Calculated results with some random noise added

{"compound": "hexagonal lanthanum sesquioxide", "space_group": "P-3m1, trigonal", "system": "manganese interstitial migration, 3+ charge state, unpaired electrons: 4", "method": "approximate r²SCAN", "remark": "The lowest form's or the saddle's largest moves, in the smaller cell and then in HSE06, add up to over 0.8 Å, so HSE06's value is less sure", "barrier to migration along the (0 0 1) plane [eV]": 1.03}